Estimates, from a fitted model

# ML-estimated formation enthalpy [eV/atom]; ML-estimated volume per atom [Å³/atom]; ML-estimated volume modulus [GPa]; ML-estimated shear modulus [gigapascals]; ML-estimated θ_D [K]
Rb2NaCeBr6 is -2.11 37 16.2 7.7 146
Ti<sub>2</sub>PbO<sub>6</sub> is -2.50 11.6 185 81 505
Bi(AgTe)<sub>2</sub> is -0.15 27 41.6 13.7 141
Ba<sub>2</sub>Ca<sub>2</sub>As<sub>2</sub>O is -1.85 27 49.7 31.1 259
lutetium(III) bromide is -2.12 33 17.7 9.2 136
NiSn<sub>3</sub> is -0.19 21 84 34.8 248
K<sub>4</sub>Mg<sub>10</sub>Ni<sub>2</sub>Sn<sub>7</sub> is -0.32 27 35.3 19.0 246
SnH<sub>2</sub> is 0.20 16.9 10.7 8.8 191